Estimated by a model fitted to DFT

Pm-3m MgAu(110) on Fd-3m ZrW2(111); surrogate r2SCAN+rVV10; ideal work of separation (W<sub>sep</sub>): 3.32 J m⁻²
HfMo<sub>2</sub>(100) with a CoGe(001) overlayer; surrogate r2SCAN+rVV10; ideal work of separation (W<sub>sep</sub>): 4.91 J m⁻²